ML-r2SCAN gives a neutral Sc vacancy defect in tetragonal ScRh4 (I4/m, #87) (under scandium-rich conditions) an E_form of 4.66 eV.

ML-r2SCAN predicts that a neutral Np vacancy defect in monoclinic Gd2NpO6 (C2/c, #15) (under neptunium-rich conditions) has an E_form of 13.96 eV.

ML-r2SCAN predicts that a neutral Mg vacancy defect in hexagonal Mg2PdSi (P63/mmc, #194) (under magnesium-rich conditions) has an E_form of 0.92 eV.

ML-r2SCAN predicts that a neutral Si vacancy defect in hexagonal SrSi2 (P6/mmm, #191) (under silicon-rich conditions) has an E_form of -0.18 eV.